Estimated by a model fitted to DFT

Within ML-HSE, the Mn_{Zr}-C_{O} complex in HZO (HfZrO₄) in Pc (compositionally ordered alloy) is found to have a binding energy (positive if they attract) (C_O(-2) + Mn_Zr(-3) → C_O–Mn_Zr(-5)) of -0.89 eV.
The Sb_{Ge}-B_{Ge} complex in alpha-germanium was studied in ML-HSE, where its binding energy (positive if they attract) (Fermi level at the conduction band's bottom) equals 0.34 eV.
The Hf_{Ti}-Ga_{Ti} complex in anatase titania was studied in ML-predicted HSE, where its binding energy (positive if they attract) (Ga_Ti(-1) + Hf_Ti(0) → Ga_Ti–Hf_Ti(-1)) equals 0 eV.
Within estimated HSE, Ca on Ga's site next to Se on As's site in CuAu-I ordered InGaAs2 in P-4m2 (an ordered alloy) is found to have a binding energy (positive if they attract) (between neutral defects) of 1.23 eV.
Within ML-estimated HSE, the Coᵢ-Fe_{Al} complex in wurtzite aluminum nitride is found to have a binding energy (positive if they attract) (Fe_Al(-1) + Co_i(0) → Fe_Al–Co_i(-1)) of 0.89 eV.
The Zr_{Hf}-N_{O} complex in hafnium orthosilicate (HfSiO₄) in I4₁/amd was studied in estimated HSE, where its binding energy (positive if they attract) (N_O(+4) + Zr_Hf(0) → N_O–Zr_Hf(+4)) equals 0.08 eV.
Within surrogate HSE, the Liᵢ-Nb_{Hf} complex in ferroelectric orthorhombic hafnium dioxide is found to have a binding energy (positive if they attract) (Nb_Hf(-1) + Li_i(+1) → Nb_Hf–Li_i(0)) of 0.5 eV.
The Hf_{In}-Ba_{In} complex in ZB indium(III) phosphide was studied in ML-predicted HSE, where its binding energy (positive if they attract) (between neutral defects) equals 1.46 eV.
Within surrogate HSE, the N_{B}-Li_{B} complex in hexagonal boron nitride is found to have a binding energy (positive if they attract) (between neutral defects) of 3.37 eV.
Within ML-predicted HSE, the Hᵢ-Ge_{La} complex in rhombohedral perovskite lanthanum aluminum oxide is found to have a binding energy (positive if they attract) (between neutral defects) of 3.43 eV.
The Sn_{Si}-Au_{Si} complex in diamond cubic silicon was studied in surrogate HSE, where its binding energy (positive if they attract) (Fermi level at the conduction band's bottom) equals 0.23 eV.
Within ML-HSE, P on Si's site next to Sr on C's site in 4H-SiC in P63mc is found to have a binding energy (positive if they attract) (Fermi level at the conduction band's bottom) of 2.05 eV.
Within ML-estimated HSE, W on Ge's site next to interstitial Cr in rutile GeO2 in P42/mnm is found to have a binding energy (positive if they attract) (W_Ge(+2) + Cr_i(+3) → W_Ge–Cr_i(+5)) of -1.94 eV.
The Cl_{O}-As_{Ce} complex in fluorite cerium(IV) oxide was studied in surrogate HSE, where its binding energy (positive if they attract) (As_Ce(+2) + Cl_O(+3) → As_Ce–Cl_O(+5)) equals 0.24 eV.
Within surrogate HSE, the Lu_{Sn}-F_{O} complex in alpha-stannous oxide is found to have a binding energy (positive if they attract) (F_O(+1) + Lu_Sn(-1) → F_O–Lu_Sn(0)) of 0.4 eV.
Within surrogate HSE, the Ca_{Al}-Be_{Al} complex in α-aluminium oxide in R3̄c is found to have a binding energy (positive if they attract) (Be_Al(+1) + Ca_Al(0) → Be_Al–Ca_Al(+1)) of 1.24 eV.
The Cl_{C}-Al_{C} complex in diamond (carbon) was studied in estimated HSE, where its binding energy (positive if they attract) (Fermi level at the valence band's top) equals 3.19 eV.
Ta on Zr's site next to W on Zr's site in monoclinic ZrO2 in P21/c was studied in estimated HSE, where its binding energy (positive if they attract) (between neutral defects) equals 0.14 eV.
Within ML-predicted HSE, the Si_{Sn}-Se_{O} complex in rutile stannic oxide is found to have a binding energy (positive if they attract) (Se_O(+4) + Si_Sn(0) → Se_O–Si_Sn(+4)) of 1.67 eV.
Within estimated HSE, a vanadium substitutional on Ge complexed with a Sn substitutional on Ge in zincblende GeSi (compositionally ordered alloy) is found to have a binding energy (positive if they attract) (Sn_Ge(0) + vanadium_Ge(+1) → Sn_Ge–vanadium_Ge(+1)) of 0.09 eV.
The Niᵢ-N_{F} complex in cubic calcium fluoride was studied in estimated HSE, where its binding energy (positive if they attract) (N_F(+2) + Ni_i(+2) → N_F–Ni_i(+4)) equals -1.11 eV.
Within estimated HSE, the Naᵢ-Li_{Zn} complex in cubic zinc telluride is found to have a binding energy (positive if they attract) (between neutral defects) of 2.74 eV.
The Zr_{W}-Ti_{W} complex in 2H-tungsten diselenide was studied in estimated HSE, where its binding energy (positive if they attract) (Ti_W(-1) + Zr_W(-2) → Ti_W–Zr_W(-3)) equals -0.81 eV.
Within ML-HSE, the Sr_{In}-Mn_{In} complex in c-indium sesquioxide is found to have a binding energy (positive if they attract) (Mn_In(+1) + Sr_In(-1) → Mn_In–Sr_In(0)) of 0.67 eV.